Learned estimates of DFT results for materials that may not exist (not first-principles results)

P-3m1 Ho2O2Se(0001) on P42/nmc ZrO2(101) / ML-r2SCAN+rVV10 with HSE06 band edges (remark: 4f levels left out) / Ev(Ho2O2Se) - Ev(ZrO2): 2.43 eV
Ag5Nb8O24 (P2/m) / ML-r2SCAN / bulk modulus B: 160 GPa
P-6m2 WC(10-10) on Fd-3m La2Hf2O7(110) / ML-r2SCAN+rVV10 with HSE06 band edges (remark: this method failed a lab check) / Schottky barrier Φn: 2.96 eV
In3SnBr5 (Cmc21) / ML-HSE06 / predicted band gap: 2.32 eV
ZrO2–SiO2–In2O3 glass (44.6 mol% ZrO2, 41.1 mol% SiO2, 14.3 mol% In2O3) / ML-r2SCAN+rVV10 (remark: a learned potential made the glass) / formation energy relative to the pure elements: -2.96 eV per atom
Ag(001) on a layered boron nitride-type BN(0001) substrate / ML-r2SCAN+rVV10 with HSE06 band edges / Schottky barrier Φn: 2.68 eV
HfSn on AlP(110) / ML-r2SCAN / specific interfacial energy: 0.49 J/m^2
Sr3NiO4 (Cmmm) / ML-r2SCAN / hole effective mass mh*: 2.15 m_e
Li5NIBr (Imm2), Br-site Tc (Tc_Br) / ML-HSE06 (remark: further charges may be stable) / acceptor level (0/−1) above Ev: 1.82 eV
In0.3125Al0.1875Ga0.5P–Al0.125Ga0.875As0.25P0.5Sb0.25 heterointerface, coherently strained to (001)-oriented Si0.875Sn0.125 / ML-HSE06 + SOC (remark: this method failed a lab check) / Ev(In0.3125Al0.1875Ga0.5P) - Ev(Al0.125Ga0.875As0.25P0.5Sb0.25): -0.60 eV
Na5Ga2Sb3O10 (Cc) / ML-r2SCAN+rVV10 / hole effective mass mh*: 3.7 m_e
amorphous Sb19S56Te25 / ML-HSE06 (remark: a learned potential made the glass) / predicted E_gap (excl. tail states): 1.51 eV
Mg4Ni2Sn5 (P2/m), (110) slab / ML-r2SCAN / surface formation energy: 0.66 J/m^2
MnGaB (I4/mmm), (001) surface / an ML model of the study of adsorption in HSE06+D4 (starting from r2SCAN's structures) / HSE06+D4 adsorption energy of hydrogen: -0.33 eV
MgHg2Se3 (Imm2), temperature: 300 / ML-r2SCAN+rVV10 / Tr(κL)/3 of the isotopically pure material at 300 K (BTE, r2SCAN functional): 0.59 W/(m·K)
LiLa2WO6 (P21/c), (010) slab, from the bulk band edges / ML-r2SCAN / ionization potential: 3.75 eV
Ti3Ga/ZnO(000-1) metal-semiconductor junction / ML-r2SCAN / specific interfacial energy: -4.89 J/m^2
MnNi (P21/m), (10-2) surface / ML-PBEsol / work function Φ: 4.85 eV
Cs3InTe3 (C2/m) / ML-r2SCAN+rVV10 / hole effective mass mh*: 2.80 m_e
Fm-3m Au(111) on R-3m Ca2PI(0001) / ML-r2SCAN+rVV10 with HSE06 band edges (remark: this method failed a lab check) / Schottky barrier Φn: 1.31 eV
silver tetrafluoroborate (AgBF4) (P3121) / ML-r2SCAN / static relative permittivity: 5.34
α-La2W2O9, O-site I (I_O) / ML-r2SCAN with HSE06 band edges (remark: further charges may be stable) / donor level (+1/0) above Ev: 3.60 eV
La2O3-ZrO2 glass (molar ratio 73.9:26.1) / ML-r2SCAN+rVV10 (remark: a learned potential made the glass) / formation energy relative to the pure elements: -3.69 eV per atom
MgAuAs (F-43m) / ML-r2SCAN / bulk modulus B: 83 GPa